Surrogate-model predictions

GeO2, interstitial S atoms, q = -2, α-quartz; surrogate r2SCAN; kinetic barrier to long-range diffusion 0.46 eV
fluorite CaF2, -2 state of Ta on the Ca site paired with a Ca vacancy; surrogate r2SCAN; hopping barrier for long-range diffusion 2.25 eV
BAs in F-43m, migration of interstitial Mn, zinc-blende, charge +2; ML-HSE06; migration enthalpy 1.84 eV
Cu2O, diffusing Cr interstitials with charge 0, cuprite; estimated HSE06; hopping barrier for long-range diffusion 0.67 eV